- Mg2PdPt (space group #65), (151) slab: ML-r2SCAN meta-GGA work function φ 4.07 eV
- monolayer Bi2Te3 on RuAl(110): ML-r2SCAN+rVV10 unrelaxed work of separation W_sep 2.33 J m-2
- amorphous Cr40La35Ge25 oxide: ML-r2SCAN meta-GGA (remark: a learned potential made the glass) static dielectric constant ε_0 15.3
- β-AlIn0.25Ga0.75O3/β-Al0.75In0.5Ga0.75O3 on β-In0.25Ga1.75O3(010): an ML model of a dielectric-dependent hybrid+SOC (remark: this method failed a lab check) CBO (β-Al0.75In0.5Ga0.75O3 relative to β-AlIn0.25Ga0.75O3) -0.58 eV
- GaHf2V3 (space group #166), (11-20) slab: ML-RPBE ΔE_OH* (RPBE) -2.08 eV
- LaAu2Al4Bi (space group P-3m1): ML-r2SCAN meta-GGA bulk modulus K 79 GPa
- C6H8Br2O2 (space group #14): ML-r2SCAN+rVV10 effective mass (holes) 5.0 mₑ
- CuGaO2 (space group #166): ML-r2SCAN meta-GGA (remark: without LO-TO splitting) maximum zone-center phonon frequency (no LO-TO splitting) 734 cm^-1